Surrogate-model predictions

surrogate HSE06 run on α-gallium nitride, pair made of an interstitial Co atom and a C atom occupying a Ga lattice site (remark: shallow levels aren't counted) finished: charge-state transition level (+2/+1) referenced to the VBM = 2.69 eV
estimated HSE06 run on diamond cubic silicon (space group Fd-3m), pair made of an interstitial C atom and a substitutional Ti atom (remark: shallow levels aren't counted) finished: charge-state transition level (+1/0) referenced to the VBM = 0.33 eV
ML-estimated HSE06 run on baddeleyite-type hafnium oxide, pair made of an interstitial Cu atom and Hf on the O site (remark: shallow levels aren't counted) finished: charge-state transition level (+3/+2) referenced to the VBM = 3.42 eV
ML-estimated HSE06 run on HZO (space group Pc), pair made of an interstitial H atom and a Si atom occupying an O lattice site, an ordered alloy (remark: shallow levels aren't counted) finished: charge-state transition level (+5/+3) referenced to the VBM = 2.54 eV
surrogate HSE06 run on bixbyite In2O3 (space group Ia-3), S on O's site next to S on O's site (remark: shallow levels aren't counted) finished: charge-state transition level (+4/+2) referenced to the VBM = 0.92 eV
ML-HSE06 run on zinc-blende ZnS (space group F-43m), pair made of a Mg atom occupying a Zn lattice site and a C atom occupying a Zn lattice site (remark: shallow levels aren't counted) finished: charge-state transition level (0/−2) referenced to the VBM = 2.83 eV
ML-estimated HSE06 run on A-type lanthanum oxide, pair made of a Ge atom occupying a La lattice site and a Be atom occupying a La lattice site (remark: shallow levels aren't counted) finished: charge-state transition level (−4/−5) referenced to the VBM = 5.3 eV
surrogate HSE06 run on 4H-SiC (space group P63mc), Sb on Si's site next to Zr on C's site (remark: shallow levels aren't counted) finished: charge-state transition level (+2/+1) referenced to the VBM = 0.94 eV
ML-HSE06 run on α-quartz silica, pair made of an interstitial Cr atom and a C atom occupying a Si lattice site (remark: shallow levels aren't counted) finished: charge-state transition level (0/−1) referenced to the VBM = 6.57 eV
ML-estimated HSE06 run on beta-silicon nitride, pair made of a Zn atom occupying a Si lattice site and a P atom occupying a Si lattice site (remark: shallow levels aren't counted) finished: charge-state transition level (0/−1) referenced to the VBM = 0.95 eV
surrogate HSE06 run on argutite (germanium dioxide), pair made of a S atom occupying an O lattice site and a C atom occupying an O lattice site (remark: shallow levels aren't counted) finished: charge-state transition level (−1/−2) referenced to the VBM = 3.11 eV
ML-predicted HSE06 run on cubic yttrium oxide (space group Ia-3), pair made of a vacant O site and an As atom occupying an Y lattice site (remark: shallow levels aren't counted) finished: charge-state transition level (−3/−4) referenced to the VBM = 5.56 eV